Approximate values: calculated results with some random noise added.

The approximate DFT-r2SCAN migration barrier (in all three dimensions) for interstitial phosphorus (P_i) diffusion in zinc-blende boron arsenide (F-43m, cubic, singly positive) is 1.59 eV.
The approximate DFT-r2SCAN value of the migration barrier (in all three dimensions) for sulfur-vacancy-assisted migration of sulfur-site selenium in zinc-blende ZnS (F-43m, cubic, net charge 0) (remark: The r2SCAN search in 64 sites also met a path whose top is at only about 2.9 eV; The lowest form's or the saddle's largest moves, in the smaller cell and then in HSE06, add up to over 0.8 Å, so HSE06's value is less sure) is 3.1 eV.
The entry for germanium-vacancy-assisted migration of germanium-site phosphorus in germanium (singly negative) (remark: At the lowest form or the saddle a carrier is only weakly bound, and spreads over much of the supercell) records the approximate DFT-HSE06 migration barrier (in all three dimensions) as about 1.6 eV.
Using approximate DFT-r2SCAN, we find that the migration barrier (along [0 1 0]) for C migration by the vacancy mechanism in TiO2 (I41/amd, anatase, on O's site, paired with a vacancy of O, charge 0) is about 2.09 eV.
Note on silicon-vacancy-assisted migration of silicon-site sulfur in silicon (singly positive, unpaired electrons: 1) (remark: The lowest form's or the saddle's largest moves, in the smaller cell and then in HSE06, add up to over 0.8 Å, so HSE06's value is less sure): migration barrier (in all three dimensions) with approximate DFT-HSE06 is 2.35 eV.
Property: migration barrier (in all three dimensions); system: interstitial silver (Ag_i) diffusion in tetragonal STO (I4/mcm, tetragonal, doubly positive, unpaired electrons: 1); approximate DFT-HSE06 value: 1.70 eV.
When hafnium-vacancy-assisted migration of hafnium-site silicon in polar orthorhombic hafnia (Pca2_1, orthorhombic, net charge -4) is treated with approximate DFT-HSE06, the migration barrier (along [1 0 0]) is 3.9 eV.
Evaluating the migration barrier (within the (0 0 1) plane) for interstitial fluorine (F_i) diffusion in zinc oxide (singly negative) with approximate DFT-r2SCAN gives 0.7 eV.
The migration barrier (in all three dimensions) that approximate DFT-r2SCAN assigns to La migration by the interstitial mechanism in ZnSe (F-43m, zinc-blende, charge +3) is 0.58 eV.
The short answer is that the approximate DFT-r2SCAN migration barrier (in all three dimensions) for interstitial fluorine (F_i) diffusion in cadmium telluride (singly negative) is about 1.1 eV.
[approximate DFT-r2SCAN] The migration barrier (within the (0 0 1) plane) for titanium-vacancy-assisted migration of titanium-site zinc in hcp titanium (P6_3/mmc, hexagonal) is about 0.48 eV.
With exchange and correlation described by approximate DFT-HSE06, the migration barrier (in all three dimensions) for interstitial antimony (Sb_i) diffusion in corundum aluminum oxide (R-3c, rhombohedral, net charge +5) (remark: In r2SCAN a form with the displaced host atom further from the guest, or the host further rearranged, lies up to 0.7 eV below the lowest compact form) is 5.1 eV.
The approximate DFT-HSE06 value of the migration barrier (along [0 0 1]) for interstitial platinum (Pt_i) diffusion in zircon-type hafnium silicate (I4_1/amd, tetragonal, net charge 0) is 0.84 eV.
Method: approximate DFT-HSE06; property: migration barrier (in all three dimensions); structure: interstitial tin (Sn_i) diffusion in 3C-silicon carbide (F-43m, cubic, doubly positive) (remark: The final single points moved r2SCAN's barrier by +0.29 eV, so it depends on the k-points, or on which electronic state a run finds; In r2SCAN another form that isn't compact lies up to 0.3 eV below the one that the barrier counts from; At the lowest form or the saddle a carrier is only weakly bound, and spreads over much of the supercell; At the highest saddle the closed shell isn't the lowest electronic state); value: about 3.87 eV.
